Predictions of a model fitted to DFT (not first-principles results):

[ML-r2SCAN meta-GGA] Y4Mn3O10 (space group P21/c): estimated VBM–CBM gap = 0.26 eV